Estimates for ideal, clean interfaces

Calculations on Ti(0001) on a SrVO3(110) (cubic perovskite type) substrate with estimated r2SCAN+rVV10 (remark: this method has passed no lab check, and failed one on pairs that react) yield a reversible work per unit area to separate the interface into two free surfaces of 3.45 J/m².
With estimated r2SCAN+rVV10, we obtain for a film of CdTe(110) on K2PdCl6(100) a work per unit area to separate the interface into two free surfaces of 0.3 J/m².